AcO₃Y in Pnma was studied in ML-r2SCAN, where its effective mass of a hole (m*h) equals 2.3 m0.